# Machine-learning estimates for real and hypothetical materials (not calculations)

With ML-r2SCAN, we obtain for Mg4Si4Mo8Pt (R-3m) a Fermi-level DOS including spin-orbit effects of 0.452 per eV per atom.